Bi(OH)2Cl in Pnma
functional: ML-r2SCAN+rVV10
average sound velocity: 2.06 km/s

TiInSb2 in Immm
functional: ML-r2SCAN+rVV10
average sound velocity: 2.46 km/s

Pr2TiCr2N7 in C2/c
functional: ML-r²SCAN
average sound velocity: 3.69 km/s

CoGa5(BO3)6 in P-1
functional: ML-r²SCAN
average sound velocity: 5.50 km/s

ScPaTiO6 in P-31c
functional: ML-r²SCAN
average sound velocity: 4.08 km/s

SrLi8Cu3Au3 in Pmmn
functional: ML-r²SCAN
average sound velocity: 1.97 km/s

Hf4InSiN2 in P-6m2
functional: ML-r²SCAN
average sound velocity: 3.16 km/s

BaY2Ga6 in P6/mmm
functional: ML-r²SCAN
average sound velocity: 3.26 km/s

BaZnCl4 in Cmc2_1
functional: ML-r²SCAN
average sound velocity: 2.03 km/s

Mn2Mo6P3O20 in P-31m
functional: ML-r2SCAN+U
average sound velocity: 4.25 km/s

TlTe2F in C222_1
functional: ML-r2SCAN+rVV10
average sound velocity: 1.27 km/s

Mn5P2Pt31 in Cm
functional: ML-r²SCAN
average sound velocity: 2.16 km/s

HfTi2Zn4 in I4/mmm
functional: ML-r²SCAN
average sound velocity: 3.17 km/s

Ga2BiTe in P-3m1
functional: ML-r2SCAN+rVV10
average sound velocity: 1.78 km/s

SrTmGaGe in Amm2
functional: ML-r²SCAN
average sound velocity: 2.77 km/s

Na4Ca4MgFe2H18 in Cc
functional: ML-r²SCAN
average sound velocity: 4.33 km/s

MgTi2S4 in C2/m
functional: ML-r²SCAN
average sound velocity: 4.16 km/s

SrCaV2O7 in P-1
functional: ML-r²SCAN
average sound velocity: 3.22 km/s

Heusler ErPd2In
functional: ML-r²SCAN
average sound velocity: 2.10 km/s

Y2CuGe2 in Immm
functional: ML-r²SCAN
average sound velocity: 3.35 km/s

Mg2PtAu in P4/mmm
functional: ML-r²SCAN
average sound velocity: 2.03 km/s

niobium(V) oxytriiodide in P2/c
functional: ML-r2SCAN+rVV10
average sound velocity: 1.64 km/s

Ba2Pd4InAs3 in P-4m2
functional: ML-r²SCAN
average sound velocity: 2.17 km/s

LaPaGaGe in Amm2
functional: ML-r²SCAN
average sound velocity: 2.59 km/s